Calculated results with some random noise added

At the approximate HSE06 level, the first-neighbour pair formed by the Cu_i defect and a single Ga atom replacing Al in α-Al2O3 shows a binding energy (positive if they attract) (Fermi level at mid-gap) of -0.1 eV. At the approximate HSE06 level, a C_O substitution paired with strontium on the hafnium site in polar orthorhombic HfO2 (remark: C_O–Sr_Hf(+4) has rearranged away from the named sites; C_O–Sr_Hf(+4) may not be converged; the host may rearrange around C_O(+6); C_O(+6) may not be converged) shows a binding energy for C_O(+6) + Sr_Hf(-2) → C_O–Sr_Hf(+4) of 3.14 eV. According to approximate HSE06, a La_Zr substitution paired with La on the Zr site in monoclinic ZrO2 has a binding energy with the Fermi level at mid-gap of -0.18 eV. According to approximate HSE06, interstitial Al diffusion in GaN (space group P63mc) (wurtzite, charge +1) has a migration barrier (within the (0 0 1) plane) of 1.55 eV. According to approximate HSE06, Ga on the Si sublattice paired with substitutional B on the Si site at nearest-neighbour distance in 4H-SiC (space group P63mc) has a complex binding energy, B_Si(-1) + Ga_Si(-1) → B_Si–Ga_Si(-2) of -0.97 eV.